Surrogate-model predictions

According to surrogate HSE06, a nearest-neighbor pair of substitutional Nb on the Si sublattice and a Ca atom occupying a Si site in low quartz (SiO2) has an equilibrium binding energy at the conduction band's bottom of -1.09 eV. According to ML-predicted HSE06, zirconium at a hafnium site beside tellurium on the oxygen site in monoclinic HfO2 has a complex binding energy for total charge +4 of 0.18 eV. At the ML-predicted HSE06 level, B at a site normally held by C in the first coordination shell of substitutional Ru on the C site in diamond shows a binding energy with pair and constituents neutral of 4.77 eV. According to surrogate HSE06, the Al_C-N_C complex in 4H-SiC has a complex binding energy for total charge +1 of 0.37 eV. According to estimated HSE06, an extra Li atom between lattice sites in the first coordination shell of Ta occupying one Zr site in monoclinic ZrO2 [P21/c] has an energy gain upon Ta_Zr(0) + Li_i(-1) → Ta_Zr–Li_i(-1) of 0.29 eV. According to surrogate HSE06, F occupying one N site next to the W_Ga substitutional defect in α-GaN has a reaction energy gain for F_N(+2) + W_Ga(+3) → F_N–W_Ga(+5) of -2.74 eV. According to estimated HSE06, an extra, interstitial hydrogen atom paired with an extra, interstitial nitrogen atom in wurtzite AlN [P63mc] has a pair binding energy at total charge -4 of -0.71 eV. According to estimated HSE06, a zinc-on-indium substitution next to interstitial vanadium in zinc-blende indium phosphide has a binding energy (positive if they attract) (Zn_In(-1) + vanadium_i(+2) → Zn_In–vanadium_i(+1)) of 0.96 eV.